Estimates, from a fitted model

SrLu₆Ge₇O₂₄ is associated with an ML-estimated volume per atom of 13.04 Å³.
Panel (b): Rb2Ti0.85Ga0.15H2O3F4, room-temperature ML-estimated volume per atom V₀ 14.63 Å³/atom.
RbSiTeO3F3 — ML-estimated volume per atom: 15.76 Å³
Cs₃Co₇MoCl₂₀ (space group R3̄c, no. 167)'s ML-estimated mean atomic volume is 25.1 Å³.
Does anyone have the ML-estimated volume per atom of H₁₈MnN₄O₁₂Se₄V₄ handy?
It's 11.18 Å^3.
As discussed, the ML-estimated mean atomic volume of K₀.₉Li₀.₁ is 66.5 Å^3.
yeah Sr₂CaCrO₆ has an ML-estimated atomic volume Ω of 14.63 Å^3
Room-temperature ML-estimated average volume per atom of RbTi₃InO₈: 13.57 Å³
RbPt₆ has an ML-estimated volume per atom of 17.7 Å³.
Typical value at room temperature, ML-estimated volume per atom of MgFe2S4: 18.87 Å³